Q: What does ML-r2SCAN+rVV10 give for Nb4Ta2Te2O19 in P-3, no. 147?
A: The formation energy is -2.54 eV/atom.